# Neural-network predictions for real and hypothetical materials (not calculations)

Sc4S3O3 (P1) by ML-DFT-HSE06 -> high-frequency relative permittivity 5.75